interface of Mg₀.₃₇₅Cd₀.₆₂₅S with Hg₀.₃₁₂₅Zn₀.₃₇₅Mg₀.₃₁₂₅S₀.₆₈₇₅Se₀.₃₁₂₅ on GaAs(001) by ML-HSE06+SOC (remark: this method failed a lab check) => band offset VBM(Cd₀.₆₂₅Mg₀.₃₇₅S) − VBM(Hg₀.₃₁₂₅Zn₀.₃₇₅Mg₀.₃₁₂₅S₀.₆₈₇₅Se₀.₃₁₂₅) -0.5 eV
GaN/Mg0.25Cd0.0625Zn0.6875O on Al0.0625Ga0.9375N(0001) by ML-HSE06+SOC (remark: this method failed a lab check) => band offset VBM(GaN) − VBM(Mg₀.₂₅Cd₀.₀₆₂₅Zn₀.₆₈₇₅O) 0.1 eV
Ge0.875Sn0.125/Si0.5Ge0.5 on GaAs(110) by ML-HSE06+SOC (remark: this method failed a lab check) => band offset VBM(Ge₀.₈₇₅Sn₀.₁₂₅) − VBM(Si₀.₅Ge₀.₅) 0.6 eV
InP/In0.625Ga0.375As on GaSb(001) by ML-HSE06+SOC (remark: this method failed a lab check) => band offset VBM(InP) − VBM(In₀.₆₂₅Ga₀.₃₇₅As) -0.4 eV
interface of Ge₀.₂₈₁₂₅Si₀.₇₁₈₇₅ with Si on Si₀.₅₉Ge₀.₄₁(001) by ML-HSE06+SOC (remark: this method failed a lab check) => band offset VBM(Si₀.₇₁₈₇₅Ge₀.₂₈₁₂₅) − VBM(Si) 0.1 eV
Ge/In0.0625Al0.4375Ga0.5P0.75Sb0.25 on InP(110) by ML-HSE06+SOC (remark: this method failed a lab check) => band offset VBM(Ge) − VBM(In₀.₀₆₂₅Al₀.₄₃₇₅Ga₀.₅P₀.₇₅Sb₀.₂₅) 0.7 eV
interface of Mg₀.₅Cd₀.₅Te with Cd₀.₈₇₅Hg₀.₁₂₅Te on CdTe(001) by ML-HSE06+SOC (remark: this method failed a lab check) => band offset VBM(Cd₀.₅Mg₀.₅Te) − VBM(Hg₀.₁₂₅Cd₀.₈₇₅Te) -0.4 eV
interface of InSb₀.₁₂₅As₀.₈₇₅ with Hg₀.₃₁₂₅Zn₀.₃₇₅Cd₀.₃₁₂₅Te on InP₀.₁₈₇₅Sb₀.₈₁₂₅(001) by ML-HSE06+SOC (remark: this method failed a lab check) => band offset VBM(InAs₀.₈₇₅Sb₀.₁₂₅) − VBM(Hg₀.₃₁₂₅Zn₀.₃₇₅Cd₀.₃₁₂₅Te) 0.2 eV
interface of Ga₀.₈₇₅Al₀.₁₂₅Sb with In₀.₆₂₅Al₀.₁₈₇₅Ga₀.₁₈₇₅As₀.₅Sb₀.₅ on GaSb(001) by ML-HSE06+SOC (remark: this method failed a lab check) => band offset VBM(Al₀.₁₂₅Ga₀.₈₇₅Sb) − VBM(In₀.₆₂₅Al₀.₁₈₇₅Ga₀.₁₈₇₅As₀.₅Sb₀.₅) 0.3 eV
In0.8125Ga0.1875As0.3125P0.6875/AlAs on InP(001) by ML-HSE06+SOC (remark: this method failed a lab check) => band offset VBM(In₀.₈₁₂₅Ga₀.₁₈₇₅As₀.₃₁₂₅P₀.₆₈₇₅) − VBM(AlAs) 0.1 eV
interface of Hg₀.₆₂₅Mg₀.₃₇₅S₀.₈₁₂₅Se₀.₁₈₇₅ with Cd₀.₂₅Zn₀.₇₅Te on ZnTe(001) by ML-HSE06+SOC (remark: this method failed a lab check) => band offset VBM(Hg₀.₆₂₅Mg₀.₃₇₅S₀.₈₁₂₅Se₀.₁₈₇₅) − VBM(Zn₀.₇₅Cd₀.₂₅Te) -0.9 eV
interface of In₀.₈₁₂₅Al₀.₁₂₅Ga₀.₀₆₂₅As with In₀.₉₃₇₅Al₀.₀₆₂₅As₀.₆₈₇₅Sb₀.₃₁₂₅ on In₀.₈₇₅Al₀.₁₂₅As(001) by ML-HSE06+SOC (remark: this method failed a lab check) => band offset VBM(In₀.₈₁₂₅Al₀.₁₂₅Ga₀.₀₆₂₅As) − VBM(In₀.₉₃₇₅Al₀.₀₆₂₅As₀.₆₈₇₅Sb₀.₃₁₂₅) -0.4 eV
interface of InP₀.₄₃₇₅As₀.₅₆₂₅ with Ga₀.₃₇₅In₀.₆₂₅As on InAs₀.₃₁₂₅P₀.₆₈₇₅(110) by ML-HSE06+SOC (remark: this method failed a lab check) => band offset VBM(InAs₀.₅₆₂₅P₀.₄₃₇₅) − VBM(In₀.₆₂₅Ga₀.₃₇₅As) -0.1 eV
interface of Sn₀.₀₉₃₇₅Si₀.₉₀₆₂₅ with Si₀.₈₁₂₅Ge₀.₁₂₅Sn₀.₀₆₂₅ on Si₀.₀₆₂₅Ge₀.₉₃₇₅(001) by ML-HSE06+SOC (remark: this method failed a lab check) => band offset VBM(Si₀.₉₀₆₂₅Sn₀.₀₉₃₇₅) − VBM(Si₀.₈₁₂₅Ge₀.₁₂₅Sn₀.₀₆₂₅) 0.0 eV
Si0.4375Ge0.5625/GaAs on GaAs(110) by ML-HSE06+SOC (remark: this method failed a lab check) => band offset VBM(Si₀.₄₃₇₅Ge₀.₅₆₂₅) − VBM(GaAs) 0.3 eV
interface of InP₀.₂₅As₀.₇₅ with In₀.₅Al₀.₃₇₅Ga₀.₁₂₅As₀.₇₅Sb₀.₂₅ on GaAs(001) by ML-HSE06+SOC (remark: this method failed a lab check) => band offset VBM(InAs₀.₇₅P₀.₂₅) − VBM(In₀.₅Al₀.₃₇₅Ga₀.₁₂₅As₀.₇₅Sb₀.₂₅) -0.2 eV
interface of In₀.₁₈₇₅Al₀.₀₆₂₅Ga₀.₇₅N with GaN on AlN(101̄0) by ML-HSE06+SOC (remark: this method failed a lab check) => band offset VBM(In₀.₁₈₇₅Al₀.₀₆₂₅Ga₀.₇₅N) − VBM(GaN) 0.2 eV
interface of Ga₀.₁₂₅Al₀.₈₇₅Sb with AlSb₀.₇₅As₀.₂₅ on In₀.₈₁₂₅Ga₀.₁₈₇₅P(001) by ML-HSE06+SOC (remark: this method failed a lab check) => band offset VBM(Al₀.₈₇₅Ga₀.₁₂₅Sb) − VBM(AlAs₀.₂₅Sb₀.₇₅) 0.3 eV
interface of MgTe₀.₂₅Se₀.₇₅ with CdTe₀.₃₁₂₅Se₀.₆₈₇₅ on ZnTe(110) by ML-HSE06+SOC (remark: this method failed a lab check) => band offset VBM(MgSe₀.₇₅Te₀.₂₅) − VBM(CdSe₀.₆₈₇₅Te₀.₃₁₂₅) -0.8 eV
Al0.625Ga0.375As0.5P0.375Sb0.125/Si0.65625Ge0.25Sn0.09375 on InAs(110) by ML-HSE06+SOC (remark: this method failed a lab check) => band offset VBM(Al₀.₆₂₅Ga₀.₃₇₅As₀.₅P₀.₃₇₅Sb₀.₁₂₅) − VBM(Si₀.₆₅₆₂₅Ge₀.₂₅Sn₀.₀₉₃₇₅) -0.4 eV
interface of Ge₀.₆₅₆₂₅Si₀.₃₄₃₇₅ with Ge₀.₂₁₈₇₅Si₀.₇₈₁₂₅ on Si₀.₃₁₂₅Ge₀.₆₈₇₅(001) by ML-HSE06+SOC (remark: this method failed a lab check) => band offset VBM(Si₀.₃₄₃₇₅Ge₀.₆₅₆₂₅) − VBM(Si₀.₇₈₁₂₅Ge₀.₂₁₈₇₅) 0.2 eV
Al0.0625Ga0.9375As0.6875P0.3125/Zn0.5Cd0.5Se on GaAs(001) by ML-HSE06+SOC (remark: this method failed a lab check) => band offset VBM(Al₀.₀₆₂₅Ga₀.₉₃₇₅As₀.₆₈₇₅P₀.₃₁₂₅) − VBM(Zn₀.₅Cd₀.₅Se) 0.6 eV
interface of Al₀.₅Ga₀.₅As₀.₆₈₇₅Sb₀.₃₁₂₅ with Sn₀.₁₂₅Ge₀.₈₇₅ on InP(110) by ML-HSE06+SOC (remark: this method failed a lab check) => band offset VBM(Al₀.₅Ga₀.₅As₀.₆₈₇₅Sb₀.₃₁₂₅) − VBM(Ge₀.₈₇₅Sn₀.₁₂₅) -0.6 eV
interface of In₀.₅₆₂₅Al₀.₀₆₂₅Ga₀.₃₇₅As with Al₀.₆₈₇₅In₀.₃₁₂₅As on InP(001) by ML-HSE06+SOC (remark: this method failed a lab check) => band offset VBM(In₀.₅₆₂₅Al₀.₀₆₂₅Ga₀.₃₇₅As) − VBM(In₀.₃₁₂₅Al₀.₆₈₇₅As) 0.3 eV
interface of AlSb₀.₅₆₂₅As₀.₄₃₇₅ with MgSe on InP(001) by ML-HSE06+SOC (remark: this method failed a lab check) => band offset VBM(AlAs₀.₄₃₇₅Sb₀.₅₆₂₅) − VBM(MgSe) 2.1 eV
GaAs0.5625Sb0.4375/In0.25Al0.75P on InP(001) by ML-HSE06+SOC (remark: this method failed a lab check) => band offset VBM(GaAs₀.₅₆₂₅Sb₀.₄₃₇₅) − VBM(In₀.₂₅Al₀.₇₅P) 0.9 eV
Al0.25Ga0.75As0.375P0.625/InSb0.3125P0.6875 on InP(001) by ML-HSE06+SOC (remark: this method failed a lab check) => band offset VBM(Al₀.₂₅Ga₀.₇₅As₀.₃₇₅P₀.₆₂₅) − VBM(InSb₀.₃₁₂₅P₀.₆₈₇₅) -0.3 eV
InAs0.125P0.875/In0.1875Al0.8125As0.8125Sb0.1875 on In0.875Al0.125As(001) by ML-HSE06+SOC (remark: this method failed a lab check) => band offset VBM(InAs₀.₁₂₅P₀.₈₇₅) − VBM(In₀.₁₈₇₅Al₀.₈₁₂₅As₀.₈₁₂₅Sb₀.₁₈₇₅) -0.2 eV
GaAs0.4375Sb0.5625/In0.8125Ga0.1875P on InP(001) by ML-HSE06+SOC (remark: this method failed a lab check) => band offset VBM(GaAs₀.₄₃₇₅Sb₀.₅₆₂₅) − VBM(In₀.₈₁₂₅Ga₀.₁₈₇₅P) 0.8 eV
interface of InAs with In₀.₈₇₅Ga₀.₁₂₅As₀.₅₆₂₅P₀.₄₃₇₅ on InP(001) by ML-HSE06+SOC (remark: this method failed a lab check) => band offset VBM(InAs) − VBM(In₀.₈₇₅Ga₀.₁₂₅As₀.₅₆₂₅P₀.₄₃₇₅) 0.3 eV
interface of AlP₀.₀₆₂₅As₀.₉₃₇₅ with Sn₀.₁₂₅Si₀.₈₇₅ on GaAs(001) by ML-HSE06+SOC (remark: this method failed a lab check) => band offset VBM(AlAs₀.₉₃₇₅P₀.₀₆₂₅) − VBM(Si₀.₈₇₅Sn₀.₁₂₅) -0.7 eV
interface of GaSb with MgS on GaAs(001) by ML-HSE06+SOC (remark: this method failed a lab check) => band offset VBM(GaSb) − VBM(MgS) 2.5 eV